Approximate values: calculated results with some random noise added.

Using approximate r²SCAN, we find that the migration energy for two-dimensional diffusion in the (0 0 1) plane for H_i migration in tetragonal tin monoxide (singly positive) is about 0.68 eV.
Note on MgPSe3 on InSe (remark: this method failed a lab check: barrier for holes): valence-band offset (InSe minus MgPSe3) with approximate r2SCAN+rVV10 with HSE06 band edges is 0.3 eV.
Note that the approximate r²SCAN ΔE_seg (Si0.75Ge0.25 bulk → interface) for interstitial F at the Si0.75Ge0.25/Si(110) interface (sheet concentration of 1.19×10¹⁴ atoms/cm²) (remark: the alloy is an ordered stand-in) is about -0.04 eV.
What does approximate r²SCAN give for the energy of the highest-lying transition state in which the impurity atom moves of Va_Zr-mediated Zn_Zr diffusion in rocksalt zirconium nitride (remark: The lowest form has the vacancy as far from the guest as the definition allows, so they may repel, and be kept together only by the definition)? about 0.97 eV.
Approximate r2SCAN+rVV10 with HSE06 band edges puts the n-type Schottky barrier for Re(0001)/Nb2O5(110) (B-type pentoxide type) at about 0.34 eV.
Approximate r²SCAN predicts the migration energy for two-dimensional diffusion in the (0 0 1) plane for Br_i migration in hexagonal boron nitride (singly negative) to be 0.24 eV.
If approximate HSE is used for Va_Cd-mediated Mg_Cd diffusion in zincblende cadmium telluride (doubly negative), the resulting E_mig for 3D diffusion is about 0.64 eV.
Note on a C–Ti defect pair (C_O–Ti_Zr) in monoclinic zirconia: (4+/2+) charge transition level above the VBM with approximate r²SCAN is about 1.85 eV.
The Em along [0 0 1] for Va_Zr-mediated Sn_Zr diffusion in monoclinic zirconia (net charge -4), according to approximate r²SCAN, is about 1.95 eV.
Method: approximate HSE; property: energy of the highest-lying transition state in which the impurity atom moves; structure: S migration by the vacancy mechanism in C (Fd-3m, diamond-cubic, on C's site, paired with a vacancy of C, charge 0) (remark: The program warned of excitonic_instability at the lowest form or on the highest hop, so an electronic state may not be the lowest); value: 8.3 eV.
Using approximate r²SCAN, we find that the work of adhesion Wad for rigid separation for crystalline Mo3ZrC4 on amorphous HfSiO4 (remark: a learned potential made the glass) is 0.4 J/m².
With the approximate r2SCAN (VASP, relaxed) functional, the electron SBH shift for B for Ge in plane 1 (site 5, with 4 Ti and 2 Ge as neighbours) at a contact of amorphous Ti0.50(Si,Ge)0.50 on Si0.5Ge0.5, wide sample 9 works out to 0.1 eV.
In the case of substitutional Al on Si site 4 (6 Ti, 2 Ge and 2 Si neighbors) in the amorphous Ti0.62(Si,Ge)0.38 contact layer on Si0.5Ge0.5 (sample 4), the E_seg (bulk → site) from approximate r2SCAN (VASP, relaxed) is about -0.29 eV.
Evaluating the ideal work of separation for an Ag2BaS2(0001) (P-3m1)/MoS2(0001) (R3m) junction with approximate r2SCAN+rVV10 gives about 0.41 J/m².
The (0/-) charge transition level above the VBM obtained with approximate PBE0 for a Be atom occupying an In lattice site in cubic indium oxide is about 1.4 eV.
Question: For a C–vacancy defect pair (C_N–Va_O) in sinoite (disilicon dinitride oxide) (remark: at or just beyond a band edge in HSE06), what is the (2-/3-) charge transition level above the VBM in approximate PBE0? Answer: 6.94 eV.
